ML estimates for known or invented materials (not first-principles results)

With ML-r²SCAN+rVV10 with HSE06 band edges, we obtain for P-4m2 HgCdTe2(100) [zincblende (110)] on I4/mmm Na2HgO2(001), fit 2 an Ev(HgCdTe2) - Ev(Na2HgO2) of 0.08 eV.
Calculations on glassy S0.55Ge0.28Te0.17 with ML-r²SCAN+rVV10 (remark: a learned potential made the glass) yield an E of 15.7 GPa.
With ML-r2SCAN, we obtain for NdGaSb2 (space group I-42d) an ωp of 2.29 eV.
Calculations on a (010) slab of YZr6Sc2N3O12 (space group Cmcm) with ML-r2SCAN yield an ionization energy of 5.81 eV.
Calculations on the orthorhombic YF3 (010)/tetragonal BaTiO3 (100) heterointerface, lattice match 2 with ML-r²SCAN+rVV10 with HSE06 band edges yield an Ev(YF3) - Ev(BaTiO3) of -3.29 eV.
With ML-r2SCAN, we obtain for Rb2LaTa3TiO12 (space group P312) (temperature: 300) an isotopically pure average lattice thermal conductivity at 300 K (r2SCAN, BTE) of 2.25 W/m·K.
Calculations on Hf3Ni on amorphous SiO2 with ML-r2SCAN (remark: a learned potential made the glass) yield an unrelaxed interfacial separation energy per unit area of 3.07 J/m².
With ML-r2SCAN, we obtain for Hf3ScIn6Pt2 (space group P-1) a predicted band gap of 0.00 eV.